Estimates, from a fitted model

# ML-estimated band gap [eV]; ML-estimated enthalpy of formation [eV per atom]
CsHgGeSe3 is 2.03 -0.66
Sm2Fe4Te3O12 is 2.09 -1.93
Ba2Li4MnGe2S9 is 2.82 -1.41
Ba4Sb3Se8Cl is 1.48 -1.38
Nd6MgSi2S13.8Se0.2 is 2.65 -1.92
Sr4.7Ba0.3Nb4O15 (P-3c1, No. 165) is 4.06 -3.21
Hg0.75Pb0.25Se (Fm-3m, No. 225) is 0.88 -0.27
V0.05Cr0.95SiTe3 is 0.39 -0.31